Machine-learning estimates (not calculations)

With ML-r2SCAN+rVV10, we obtain for glassy Si0.84Zr0.16O1.66N0.226 (remark: a learned potential made the glass) a formation energy of -2.78 eV/atom.
With ML-r2SCAN+rVV10, we obtain for amorphous Ga45Si43Cu12 oxide (remark: a learned potential made the glass) a formation energy of -2.39 eV/atom.
With ML-r2SCAN+rVV10, we obtain for glassy 55.5SiO2·15.6Al2O3·28.9ZnO (remark: a learned potential made the glass) a formation energy of -2.74 eV/atom.
Calculations on glassy 56.1TiO2·22Nb2O5·22PbO with ML-r2SCAN+rVV10 (remark: a learned potential made the glass) yield a formation energy of -2.89 eV/atom.